Na₂CuC₆ (P4/mmm) was studied in ML-HSE (remark: without LO-TO splitting), where its ω_max(Γ) equals 1983 cm-1.
Within ML-r²SCAN, TaCrAs (Pnma) (remark: without LO-TO splitting) is found to have an ω_max(Γ) of 311 cm-1.
Within ML-r²SCAN, Rb3La(PO4)2 (P-3m1) (remark: without LO-TO splitting) is found to have an ω_max(Γ) of 1125 cm-1.
Within ML-r²SCAN, NaLi₂YSb₂ (P3̄m1) (remark: without LO-TO splitting) is found to have an ω_max(Γ) of 351 cm-1.
Within ML-r2SCAN+rVV10, zinc(II) chloride (P4₂/nmc) (remark: without LO-TO splitting) is found to have an ω_max(Γ) of 312 cm-1.
Within ML-r2SCAN+rVV10, Li₂ReCl₆ (R3̄) (remark: without LO-TO splitting) is found to have an ω_max(Γ) of 379 cm-1.
CuZr₇O₁₆ (P2/m) was studied in ML-r²SCAN (remark: without LO-TO splitting), where its ω_max(Γ) equals 757 cm-1.
Cu3NSe4 (P21/c) was studied in ML-r²SCAN (remark: without LO-TO splitting), where its ω_max(Γ) equals 912 cm-1.
Within ML-r2SCAN+rVV10, As₂SOF₆ (P2₁/c) (remark: without LO-TO splitting) is found to have an ω_max(Γ) of 957 cm-1.
Within ML-r²SCAN, Nb₃W₃C (Fd3̄m) (remark: without LO-TO splitting) is found to have an ω_max(Γ) of 651 cm-1.
ZrAl3 (I4/mmm) was studied in ML-r²SCAN (remark: without LO-TO splitting), where its ω_max(Γ) equals 345 cm-1.
Within ML-r²SCAN, CsNaTiO₃ (P4cc) (remark: without LO-TO splitting) is found to have an ω_max(Γ) of 792 cm-1.
Within ML-r2SCAN+rVV10, CH5FO4SbSc (P212121) (remark: without LO-TO splitting) is found to have an ω_max(Γ) of 3741 cm-1.
Within ML-r²SCAN, Sr₂Nb₅Cu₃Pt₂O₂₀ (P4₃) (remark: without LO-TO splitting) is found to have an ω_max(Γ) of 853 cm-1.
Within ML-r²SCAN, Ba₂UCdSb₂Mo₃O₁₈ (P2₁/c) (remark: without LO-TO splitting) is found to have an ω_max(Γ) of 950 cm-1.
Within ML-r²SCAN, BaLa₂TeO₇ (Pca2₁) (remark: without LO-TO splitting) is found to have an ω_max(Γ) of 729 cm-1.
Within ML-r2SCAN+rVV10, CaAg₂Se₂ (I4₁/amd) (remark: without LO-TO splitting) is found to have an ω_max(Γ) of 244 cm-1.
Within ML-r2SCAN+U, ZrTaCrSiO8 (P42nm) (remark: without LO-TO splitting) is found to have an ω_max(Γ) of 891 cm-1.
K₂Cd₆In₃AgO₁₂ (Cc) was studied in ML-r²SCAN (remark: without LO-TO splitting), where its ω_max(Γ) equals 562 cm-1.
Within ML-r²SCAN, trizinc divanadate (R3̄m) (remark: without LO-TO splitting) is found to have an ω_max(Γ) of 899 cm-1.
Within ML-r2SCAN+U, CaFeSn₂O₆ (P4₂/nmc) (remark: without LO-TO splitting) is found to have an ω_max(Γ) of 722 cm-1.
Within ML-r2SCANh, LiMg₃VSi₃P₈ (P4̄) (remark: without LO-TO splitting) is found to have an ω_max(Γ) of 515 cm-1.
La₂Y₄Cr₃O₁₈ (P422) was studied in ML-r2SCAN+U (remark: without LO-TO splitting), where its ω_max(Γ) equals 936 cm-1.
FeVO₄·Si₂O (P1̄) was studied in ML-r2SCAN+U (remark: without LO-TO splitting), where its ω_max(Γ) equals 1028 cm-1.
Within ML-r2SCAN+U, Cu₂Ge₃O₈ (C2/m) (remark: without LO-TO splitting) is found to have an ω_max(Γ) of 739 cm-1.
Within ML-r2SCAN+U, Mn₃O₅ (Cc) (remark: without LO-TO splitting) is found to have an ω_max(Γ) of 693 cm-1.
La₂ScRhO₆ (P2₁/c) was studied in ML-r²SCAN (remark: without LO-TO splitting), where its ω_max(Γ) equals 675 cm-1.
Within ML-r2SCAN+U, Ba₂W(SO₃)₂Cl₂ (Pnnm) (remark: without LO-TO splitting) is found to have an ω_max(Γ) of 1130 cm-1.
Within ML-r²SCAN, Ni2Fe3Si (Fd-3m) (remark: without LO-TO splitting) is found to have an ω_max(Γ) of 382 cm-1.
Cu2Fe2OS2F2 (C2) was studied in ML-r²SCAN (remark: without LO-TO splitting), where its ω_max(Γ) equals 565 cm-1.
AgAsOSe (P21) was studied in ML-PBEsol+U (remark: without LO-TO splitting), where its ω_max(Γ) equals 656 cm-1.
Within ML-r²SCAN, ordered Si₀.₂₅Ge₀.₇₅Te₂.₂₅Se₀.₇₅Ir (Cc) (remark: without LO-TO splitting) is found to have an ω_max(Γ) of 354 cm-1.